formula, space group, method, bulk modulus [GPa]
Li16V3S11, R-3m, ML-r2SCAN+rVV10, 54
CuAs2O6, P-1, ML-r2SCAN+rVV10, 66
CaMgIn2Sn2O9, R32, ML-r2SCAN, 144
AlCrSe3, Cmc21, ML-r2SCAN+rVV10, 39
La2Po2O7, Fd-3m, ML-r2SCAN, 142
MgTi9C3N7, I4/m, ML-r2SCAN, 273
Mg32Hf4SbN3, P-3m1, ML-r2SCAN, 51
Be3Cd2Cu3Te8, Pm, ML-r2SCAN+rVV10, 54
NiCr2O7, I4_1/a, ML-r2SCAN+U, 29
CsPtGa2, Cmmm, ML-r2SCAN+rVV10, 33
ZrPt3Zn8, P3m1, ML-r2SCAN, 153
Ti12Nb12Al3Zn3Ag, Fmmm, ML-r2SCAN, 136